Approximate values from a learned model for known or invented materials

Calculations on KBiO2(10-14) [R-3m] with a PdCu3(110) overlayer with ML-r2SCAN+rVV10 with HSE06 band edges (remark: this method failed a lab check) yield an electron barrier of 0.47 eV.

Calculations on NiAl(110) on a SiO2(100) (rutile type) substrate with ML-r2SCAN+rVV10 with HSE06 band edges yield an electron barrier of 2.63 eV.

With an ML model of a dielectric-dependent hybrid+SOC, we obtain for the CaTiO3/Ba0.5Sr0.5HfO3 heterojunction, pseudomorphic on K0.5Na0.5Ta0.25Nb0.75O3(001) (remark: this method failed a lab check) an electron barrier from the first layer into the second of 1.74 eV.

With ML-r²SCAN, we obtain for Ca2MgO3 (C2/c) a formation energy of -3.04 eV per atom.

Calculations on HfNiSb2 (P-3m1) with ML-GGA-PBEsol yield a formation energy of -0.45 eV per atom.

With ML-r²SCAN, we obtain for LaMoO4Cl (C2/m) (at 300 K) an isotopically pure lattice thermal conductivity of 1.61 W/(m K).

Calculations on Pd6Zn6O (Fd-3m) with ML-r²SCAN yield a plasma frequency of 3.85 eV.

Calculations on RbBr(100) with a LuRh2(111) overlayer with ML-r2SCAN+rVV10 with HSE06 band edges (remark: this method failed a lab check) yield an electron barrier of 0.92 eV.

With ML-HSE, we obtain for K2RbMoO4 (C2) a predicted band gap of 1.81 eV.

With ML-r²SCAN, we obtain for the ErPt3–β-Ga2O3(100) interface an interface energy of -0.20 J/m².

With ML-r²SCAN, we obtain for a neutral O vacancy in Bi6CoO12 (P-1) (O-rich) a formation energy of 0.15 eV.

Calculations on an AlTa/a-HfO2 stack with ML-r²SCAN (remark: a learned potential made the glass) yield a unrelaxed work of separation of 2.23 J/m².